Approximate values: calculated results with some random noise added.

In the approximate HSE06 description of a Ge–Sr defect pair (Ge_Zr–Sr_Zr) in monoclinic ZrO2 (P2_1/c) (remark: the host may rearrange around Ge_Zr–Sr_Zr(0); the host may rearrange around Sr_Zr(0)), the E_bind (neutral pair from neutral constituents, energy released on pairing) is 1.6 eV.
The E_bind (neutral pair from neutral constituents, energy released on pairing) for a Ti–vacancy defect pair (Ti_In–V_O) in cubic In2O3, according to approximate HSE06, is 0.25 eV.
The approximate HSE06 result for the E_bind (neutral pair from neutral constituents, energy released on pairing) of a Ge–O defect pair (Ge_C–O_C) in cubic diamond (C) is 2.5 eV.
Here the E_bind (neutral pair from neutral constituents, energy released on pairing) for a Sc–H defect pair (Sc_Ga–H_i) in wurtzite GaN is given by approximate HSE06 as about 0.23 eV.
The approximate HSE06 data give the E_bind (neutral pair from neutral constituents, energy released on pairing) for a Si–O defect pair (Si_Hf–O_i) in monoclinic HfO2 as 1.55 eV.
If you need the E_bind (neutral pair from neutral constituents, energy released on pairing) for Al on Si's site next to N on C's site in 4H-SiC (P63mc), approximate HSE06 gives about 4.0 eV.
The table lists the approximate HSE06 E_bind (neutral pair from neutral constituents, energy released on pairing) for an Al–Ta defect pair (Al_Sn–Ta_Sn) in cassiterite (SnO2) as 3.09 eV.
The entry for a N–Y defect pair (N_O–Y_Hf) in ferroelectric orthorhombic HfO2 records the approximate HSE06 E_bind (neutral pair from neutral constituents, energy released on pairing) as about 1.9 eV.
